Neural-network predictions for materials that may not exist

Formula; Symmetry; Theory; low-frequency dielectric constant
F₄Al₃Si₃O₁₂I; P4̄3n; ML-r²SCAN; 4.98